A fitted model's guesses for real and hypothetical materials (not first-principles results).

According to an ML model of a dielectric-dependent hybrid + SOC, the β-Al₀.₂₅In₀.₅Ga₁.₂₅O₃/β-AlGaO₃ heterojunction grown on β-In₀.₂₅Ga₁.₇₅O₃(2̄01) (remark: this method failed a lab check) has a VBO (β-Al₀.₂₅In₀.₅Ga₁.₂₅O₃ relative to β-AlGaO₃) of 0.41 eV.
At the ML model of a dielectric-dependent hybrid + SOC level, Na0.5Ag0.5TaO3/AgTa0.5Nb0.5O3 on CaTiO3(001) (remark: this method failed a lab check) shows a VBO (Na₀.₅Ag₀.₅TaO₃ relative to AgTa₀.₅Nb₀.₅O₃) of -0.26 eV.
According to an ML model of a dielectric-dependent hybrid + SOC, the β-In₀.₂₅Ga₁.₇₅O₃/β-Al₁.₅In₀.₅O₃ heterojunction grown on β-AlIn₀.₂₅Lu₀.₇₅O₃(2̄01) (remark: this method failed a lab check) has a VBO (β-In₀.₂₅Ga₁.₇₅O₃ relative to β-Al₁.₅In₀.₅O₃) of 0.22 eV.
At the ML model of a dielectric-dependent hybrid + SOC level, the β-Al₀.₇₅Ga₁.₂₅O₃/β-Al₁.₂₅Ga₀.₇₅O₃ heterojunction grown on β-Ga₂O₃(2̄01) (remark: this method failed a lab check) shows a VBO (β-Al₀.₇₅Ga₁.₂₅O₃ relative to β-Al₁.₂₅Ga₀.₇₅O₃) of 0.16 eV.
At the ML model of a dielectric-dependent hybrid + SOC level, the AgNbO₃/PbTiO₃ heterojunction grown on GdScO₃(001) (remark: this method failed a lab check) shows a VBO (AgNbO₃ relative to PbTiO₃) of -0.27 eV.
According to an ML model of a dielectric-dependent hybrid + SOC, KTaO3/NaSbO3 on BiAl0.5Sc0.5O3(001) (remark: this method failed a lab check) has a VBO (KTaO₃ relative to NaSbO₃) of 0.61 eV.
At the ML model of a dielectric-dependent hybrid + SOC level, the PbZrO₃/K₀.₅Ag₀.₅TaO₃ heterojunction grown on Ba₀.₅Pb₀.₅Zr₀.₂₅Sn₀.₇₅O₃(001) (remark: this method failed a lab check) shows a VBO (PbZrO₃ relative to K₀.₅Ag₀.₅TaO₃) of 0.52 eV.
According to an ML model of a dielectric-dependent hybrid + SOC, La0.5Bi0.5ScO3/LaScO3 on La0.5Y0.5ScO3(001) (remark: this method failed a lab check) has a VBO (La₀.₅Bi₀.₅ScO₃ relative to LaScO₃) of 0.79 eV.
According to an ML model of a dielectric-dependent hybrid + SOC, the BaHf₀.₇₅Ti₀.₂₅O₃/Sr₀.₅Ca₀.₅HfO₃ heterojunction grown on PbSnO₃(001) (remark: this method failed a lab check) has a VBO (BaHf₀.₇₅Ti₀.₂₅O₃ relative to Sr₀.₅Ca₀.₅HfO₃) of 0.26 eV.
According to an ML model of a dielectric-dependent hybrid + SOC, the La₀.₅Y₀.₅Al₀.₅In₀.₅O₃/SrZrO₃ heterojunction grown on NdLuO₃(001) (remark: this method failed a lab check) has a VBO (La₀.₅Y₀.₅Al₀.₅In₀.₅O₃ relative to SrZrO₃) of 0.42 eV.
According to an ML model of a dielectric-dependent hybrid + SOC, the Ba₀.₅Pb₀.₅Zr₀.₅Sn₀.₅O₃/BaSn₀.₂₅Ti₀.₇₅O₃ heterojunction grown on BaSnO₃(001) (remark: this method failed a lab check) has a VBO (Ba₀.₅Pb₀.₅Zr₀.₅Sn₀.₅O₃ relative to BaSn₀.₂₅Ti₀.₇₅O₃) of 0.17 eV.
At the ML model of a dielectric-dependent hybrid + SOC level, the BiInO₃/LaScO₃ heterojunction grown on BaSn₀.₅Ge₀.₅O₃(001) (remark: this method failed a lab check) shows a VBO (BiInO₃ relative to LaScO₃) of 0.81 eV.
At the ML model of a dielectric-dependent hybrid + SOC level, NaSbO3/KNb0.5Sb0.5O3 on Ba0.5Pb0.5TiO3(001) (remark: this method failed a lab check) shows a VBO (NaSbO₃ relative to KNb₀.₅Sb₀.₅O₃) of -0.25 eV.
At the ML model of a dielectric-dependent hybrid + SOC level, β-Al1.5Ga0.5O3/β-Ga2O3 on β-Ga2O3(001) (remark: this method failed a lab check) shows a VBO (β-Al₁.₅Ga₀.₅O₃ relative to β-Ga₂O₃) of -0.26 eV.
According to an ML model of a dielectric-dependent hybrid + SOC, the β-Al₀.₇₅Ga₁.₂₅O₃/β-Al₁.₂₅Ga₀.₇₅O₃ heterojunction grown on β-AlGaO₃(010) (remark: this method failed a lab check) has a VBO (β-Al₀.₇₅Ga₁.₂₅O₃ relative to β-Al₁.₂₅Ga₀.₇₅O₃) of 0.09 eV.
At the ML model of a dielectric-dependent hybrid + SOC level, the LaScO₃/KTaO₃ heterojunction grown on SrZrO₃(001) (remark: this method failed a lab check) shows a VBO (LaScO₃ relative to KTaO₃) of -0.16 eV.
According to an ML model of a dielectric-dependent hybrid + SOC, the K₀.₅Ag₀.₅Nb₀.₇₅Sb₀.₂₅O₃/PbZrO₃ heterojunction grown on Sr₀.₅Ca₀.₅HfO₃(001) (remark: this method failed a lab check) has a VBO (K₀.₅Ag₀.₅Nb₀.₇₅Sb₀.₂₅O₃ relative to PbZrO₃) of -0.74 eV.
At the ML model of a dielectric-dependent hybrid + SOC level, the β-Al₀.₂₅In₀.₂₅Ga₁.₅O₃/β-Al₀.₂₅Sc₀.₅Lu₁.₂₅O₃ heterojunction grown on β-Ga₂O₃(010) (remark: this method failed a lab check) shows a VBO (β-Al₀.₂₅In₀.₂₅Ga₁.₅O₃ relative to β-Al₀.₂₅Sc₀.₅Lu₁.₂₅O₃) of -0.61 eV.
At the ML model of a dielectric-dependent hybrid + SOC level, the BaTiO₃/CaZr₀.₂₅Sn₀.₇₅O₃ heterojunction grown on LaAl₀.₇₅In₀.₂₅O₃(001) (remark: this method failed a lab check) shows a VBO (BaTiO₃ relative to CaZr₀.₂₅Sn₀.₇₅O₃) of 1.07 eV.
According to an ML model of a dielectric-dependent hybrid + SOC, the SrZr₀.₂₅Sn₀.₇₅O₃/KTa₀.₇₅Nb₀.₂₅O₃ heterojunction grown on LaScO₃(001) (remark: this method failed a lab check) has a VBO (SrZr₀.₂₅Sn₀.₇₅O₃ relative to KTa₀.₇₅Nb₀.₂₅O₃) of -0.57 eV.
According to an ML model of a dielectric-dependent hybrid + SOC, the β-Al₀.₂₅In₀.₅Ga₁.₂₅O₃/β-Al₁.₅Ga₀.₅O₃ heterojunction grown on β-Al₀.₂₅Ga₁.₇₅O₃(010) (remark: this method failed a lab check) has a VBO (β-Al₀.₂₅In₀.₅Ga₁.₂₅O₃ relative to β-Al₁.₅Ga₀.₅O₃) of 0.31 eV.
At the ML model of a dielectric-dependent hybrid + SOC level, the β-Al₀.₅Ga₁.₅O₃/β-Al₁.₂₅In₀.₂₅Ga₀.₅O₃ heterojunction grown on β-Al₀.₅In₀.₂₅Ga₁.₂₅O₃(2̄01) (remark: this method failed a lab check) shows a VBO (β-Al₀.₅Ga₁.₅O₃ relative to β-Al₁.₂₅In₀.₂₅Ga₀.₅O₃) of 0.13 eV.
At the ML model of a dielectric-dependent hybrid + SOC level, the β-Al₀.₇₅Ga₁.₂₅O₃/β-AlIn₀.₅Ga₀.₅O₃ heterojunction grown on β-Ga₂O₃(001) (remark: this method failed a lab check) shows a VBO (β-Al₀.₇₅Ga₁.₂₅O₃ relative to β-AlIn₀.₅Ga₀.₅O₃) of -0.11 eV.
At the ML model of a dielectric-dependent hybrid + SOC level, the β-Al₀.₅Ga₁.₅O₃/β-Al₁.₅In₀.₅O₃ heterojunction grown on β-Al₀.₂₅Ga₁.₇₅O₃(2̄01) (remark: this method failed a lab check) shows a VBO (β-Al₀.₅Ga₁.₅O₃ relative to β-Al₁.₅In₀.₅O₃) of 0.01 eV.
At the ML model of a dielectric-dependent hybrid + SOC level, the Ba₀.₅Pb₀.₅TiO₃/BiScO₃ heterojunction grown on SrTiO₃(001) (remark: this method failed a lab check) shows a VBO (Ba₀.₅Pb₀.₅TiO₃ relative to BiScO₃) of -0.02 eV.
At the ML model of a dielectric-dependent hybrid + SOC level, the Sr₀.₅Ca₀.₅ZrO₃/CaZr₀.₅Ge₀.₅O₃ heterojunction grown on LaAl₀.₅Sc₀.₅O₃(001) (remark: this method failed a lab check) shows a VBO (Sr₀.₅Ca₀.₅ZrO₃ relative to CaZr₀.₅Ge₀.₅O₃) of 0.05 eV.
According to an ML model of a dielectric-dependent hybrid + SOC, the LaGaO₃/K₀.₅Na₀.₅NbO₃ heterojunction grown on LaScO₃(001) (remark: this method failed a lab check) has a VBO (LaGaO₃ relative to K₀.₅Na₀.₅NbO₃) of -0.22 eV.
According to an ML model of a dielectric-dependent hybrid + SOC, SrZr0.25Ge0.75O3/CaGeO3 on LaAlO3(001) (remark: this method failed a lab check) has a VBO (SrZr₀.₂₅Ge₀.₇₅O₃ relative to CaGeO₃) of 0.15 eV.
At the ML model of a dielectric-dependent hybrid + SOC level, the β-Sc₂O₃/β-AlIn₀.₂₅Ga₀.₇₅O₃ heterojunction grown on β-Al₀.₇₅Ga₁.₂₅O₃(001) (remark: this method failed a lab check) shows a VBO (β-Sc₂O₃ relative to β-AlIn₀.₂₅Ga₀.₇₅O₃) of 0.18 eV.
According to an ML model of a dielectric-dependent hybrid + SOC, the Ba₀.₅Sr₀.₅ZrO₃/K₀.₅Ag₀.₅TaO₃ heterojunction grown on La₀.₅Y₀.₅ScO₃(001) (remark: this method failed a lab check) has a VBO (Ba₀.₅Sr₀.₅ZrO₃ relative to K₀.₅Ag₀.₅TaO₃) of -0.56 eV.
According to an ML model of a dielectric-dependent hybrid + SOC, the SrSn₀.₂₅Ti₀.₇₅O₃/PbTiO₃ heterojunction grown on KTa₀.₅Nb₀.₅O₃(001) (remark: this method failed a lab check) has a VBO (SrSn₀.₂₅Ti₀.₇₅O₃ relative to PbTiO₃) of -1.14 eV.
According to an ML model of a dielectric-dependent hybrid + SOC, β-In0.5Ga1.5O3/β-In0.25Ga1.75O3 on β-Al1.25Ga0.75O3(010) (remark: this method failed a lab check) has a VBO (β-In₀.₅Ga₁.₅O₃ relative to β-In₀.₂₅Ga₁.₇₅O₃) of 0.10 eV.